Estimates from a network trained on simulations for known or invented materials (not simulated directly):

Ga1 La1 Ni1 Pt5(110) slab [P4/mmm, No. 123]; ML-BEEF-vdW, on RPBE's structures; adsorption energy of O by BEEF-vdW: -0.02 eV
Al1 N3 Ti2 V2(10-12) slab [P63/mmc, No. 194]; ML-r2SCAN; adsorption energy of H by r2SCAN: -1.02 eV
O36 Sn35 Zn1(001) slab [Pmmm, No. 47]; ML-r2SCAN; adsorption energy of H by r2SCAN: 0.17 eV
O2 Si1(110) slab [P42/mnm, No. 136]; ML-r2SCAN; adsorption energy of N by r2SCAN: 2.60 eV
Ti4Ge3Si [P21/m], (014) surface; ML-r2SCAN; adsorption energy of F by r2SCAN: -1.64 eV
LuCoGe2 [Cmcm], (061) surface; an ML model of the study of adsorption in HSE06 (starting from r2SCAN's structures); adsorption energy of N by HSE06: -0.33 eV
Ga1 La2 Zn2(31-2) slab [C2/m, No. 12]; ML-RPBE; adsorption energy of CO by RPBE: -1.20 eV
Ge11 Li20(110) slab [Amm2, No. 38]; an ML model of the study of adsorption in HSE06 (starting from r2SCAN's structures); adsorption energy of CO by HSE06: -0.66 eV
Al14 Si1 Zn1(051) slab [Amm2, No. 38]; ML-r2SCAN; adsorption energy of O by r2SCAN: -1.85 eV
V1 W4 Zr1(110) slab [F-43m, No. 216]; an ML model of the study of adsorption in HSE06 (starting from r2SCAN+rVV10's structures); adsorption energy of Cl by HSE06: -2.66 eV
La1 Ni2 Si2(103) slab [I4/mmm, No. 139]; an ML model of the study of adsorption in HSE06+D4 (starting from r2SCAN's structures); adsorption energy of C by HSE06+D4: 2.54 eV
Mn1 Si1 Zn1(001) slab [Pnma, No. 62]; ML-r2SCAN; adsorption energy of CH3 by r2SCAN: 0.47 eV
Co3 V1(110) slab [Fm-3m, No. 225]; ML-RPBE; adsorption energy of C by RPBE: 1.28 eV
Li1 Pt3 Y4(100) slab [I4/mmm, No. 139]; ML-RPBE; adsorption energy of S by RPBE: -3.10 eV
Co3 Fe3 Ni2(103) slab [Immm, No. 71]; an ML model of the study of adsorption in HSE06+D4 (starting from r2SCAN's structures); adsorption energy of H by HSE06+D4: -0.79 eV
As3 Te4(0001) slab [R-3m, No. 166]; ML-RPBE; adsorption energy of COOH by RPBE: 0.46 eV